ML estimates for real and hypothetical materials (not calculations).

When CaLa2PdO6 (P21/c) is calculated with ML-r²SCAN, the magnetic moment is 0.000 μB/atom.
We ran ML-r²SCAN on La3YGe2 (Immm) and found that its magnetic moment is 0.259 μB/atom.
We ran ML-r2SCAN+rVV10 on ordered Cs0.125Rb0.375K0.5Br (R-3m) and found that its magnetic moment is 0.000 μB/atom.
When W11Ir5 (Pm) is calculated with ML-r²SCAN, the magnetic moment is 0.000 μB/atom.
We ran ML-r²SCAN on Ti3Sn2Pb3O11 (P1) and found that its magnetic moment is 0.000 μB/atom.
When Sr7Mg16ZnBr48 (Cm) is calculated with ML-r2SCAN0, the magnetic moment is 0.000 μB/atom.
We ran ML-r²SCAN on Pd7InP2 (I4/mmm) and found that its magnetic moment is 0.000 μB/atom.
We ran ML-PBE0 on Ba4TiW2O12 (R-3m) and found that its magnetic moment is 0.000 μB/atom.